Approximate values from a learned model for known or invented materials (not first-principles results)

We ran ML-HSE06 hybrid DFT on monoclinic MnBi$_{8}$F$_{6}$ (No. 12) and found that its predicted E$_{g}$ is 0.40 eV. We ran ML-r2SCAN+rVV10 on CsK2Au3As2 (R-3m) and found that its predicted E$_{g}$ is 1.19 eV.